Machine-learning estimates, not calculations

film of Mo$_3$Al$_2$C(110) on FeNi$_3$(110) by ML-estimated r2SCAN+rVV10 -> W$_{sep}$ 4.4 J m⁻²
I4/mmm MoSi2(101) on Pm-3m SmRh(100) by ML-estimated r2SCAN+rVV10 -> W$_{sep}$ 4.4 J m⁻²
P-4m2 AlGaAs2(100) [zincblende (110)] on Immm Na2PtO2(010) by ML-estimated r2SCAN+rVV10 -> W$_{sep}$ 0.8 J m⁻²
film of Nb$_3$Se$_4$(11-20) on Re(10-10) by ML-estimated r2SCAN+rVV10 -> W$_{sep}$ 2.1 J m⁻²
film of V$_3$S(110) on TiW(111) [bcc (111)] by ML-estimated r2SCAN+rVV10 -> W$_{sep}$ 4 J m⁻²
film of W$_2$B(001) on Cu$_2$ZnSnS$_4$(100) by ML-estimated r2SCAN+rVV10 (remark: this method failed a lab check: work of separation) -> W$_{sep}$ 3.4 J m⁻²
film of TaSe$_3$(001) on Hf$_3$Ge$_2$(110) by ML-estimated r2SCAN+rVV10 -> W$_{sep}$ 2.6 J m⁻²
film of AlB2-type YSi$_2$(11-20) on BiSe$_2$(10-1) by ML-estimated r2SCAN+rVV10 (remark: this method failed a lab check: work of separation) -> W$_{sep}$ 1.1 J m⁻²